Surrogate-model predictions

We ran ML-r²SCAN+rVV10 on ScPt(110)/Rb2S(110) (remark: this method failed a lab check: work of separation) and found that its interface separation energy is 0.9 J/m^2.

When HoTe(100)/Mo3B2(100) is calculated with ML-r²SCAN+rVV10, the interface separation energy is 2.6 J/m^2.